Machine-learning estimates, not calculations

- Im-3m W(110) on Pnma Sr2Ge(001): ML-estimated r²SCAN+rVV10 (remark: this method failed a lab check: work of separation) work of separation per unit area 2.05 J/m²